Estimates for ideal, clean interfaces

YMg (100) (Pm3̄m) on AgCu₂PS₄ (010) (Pmn2₁) | ML-predicted r²SCAN+rVV10 (remark: this method failed a lab check: work of separation) | work of separation: 4.1 J/m²
Fd-3m LuRh2(100) on F-43m AlP(110) | ML-predicted r²SCAN+rVV10 (remark: this method failed a lab check: work of separation) | work of separation: 2.4 J/m²
IrO₂ (110) (P4₂/mnm) on Na₃OCl (100) (Pm3̄m) | ML-predicted r²SCAN+rVV10 (remark: this method failed a lab check: work of separation) | work of separation: 1.8 J/m²
Ta (110) (Im3̄m) on Ge₃N₄ (101̄0) (P31c) | ML-predicted r²SCAN+rVV10 (remark: this method failed a lab check: work of separation) | work of separation: 4.3 J/m²
ZrRu (111) (Pm3̄m) on SiS₂ (010) (Ibam) | ML-predicted r²SCAN+rVV10 (remark: this method failed a lab check: work of separation) | work of separation: 2.5 J/m²
Pm-3m Sc3InN(100) on P3221 SiO2(10-11) | ML-predicted r²SCAN+rVV10 (remark: this method failed a lab check: work of separation) | work of separation: 3 J/m²
Ni₃Sn₄ (001) (C2/m) on Mo₃Ga (111) (Pm3̄n) | ML-predicted r²SCAN+rVV10 | work of separation: 3.3 J/m²
Cmcm Nb2B3(010) on P63/mmc Co(10-10) | ML-predicted r²SCAN+rVV10 | work of separation: 4.3 J/m²